Values estimated by a neural network (not first-principles results):

| Crystal | Symmetry | System | Theory | Lattice thermal conductivity without isotope scattering [W/(m K)] |
|---|---|---|---|---|
| ordered BaGa$_{0.5}$Al$_{1.5}$S$_4$ | Pm | at a temperature of 300 K | ML-r²SCAN | 0.9 |